Estimates for ideal, clean interfaces

Fm-3m Au(110) on Pmmn RuB2(100) was studied in ML-r²SCAN+rVV10, where its work of separation (WoS) equals 3 J/m^2.

a MnPt (110) [P4/mmm]/Co (110) [Fm-3m] junction was studied in ML-r²SCAN+rVV10, where its work of separation (WoS) equals 4 J/m^2.

a Sr<sub>2</sub>GeSe<sub>4</sub> (100) [Ama2]/ScTaO<sub>4</sub> (110) [P2/c] junction was studied in ML-r²SCAN+rVV10, where its work of separation (WoS) equals 0.7 J/m^2.

Within ML-r²SCAN+rVV10, a PtSn (10-10) [P6<sub>3</sub>/mmc]/Gd<sub>2</sub>BiO<sub>2</sub> (101) [I4/mmm] junction is found to have a work of separation (WoS) of 1.1 J/m^2.

Within ML-r²SCAN+rVV10, a TiSb<sub>2</sub> (101) [I4/mcm]/TaB (111) [Cmcm] junction is found to have a work of separation (WoS) of 2.9 J/m^2.

a Ti<sub>2</sub>O<sub>3</sub> (0001) [R-3c]/LuMg (100) [Pm-3m] junction was studied in ML-r²SCAN+rVV10, where its work of separation (WoS) equals 2.5 J/m^2.

Within ML-r²SCAN+rVV10, a SrTl (110) [Pm-3m]/PtIn<sub>2</sub> (111) [Fm-3m] junction is found to have a work of separation (WoS) of 1.5 J/m^2.

Pm-3m VRh3(111) on Fm-3m NaI(100) was studied in ML-r²SCAN+rVV10 (remark: this method failed a lab check: work of separation), where its work of separation (WoS) equals 0.7 J/m^2.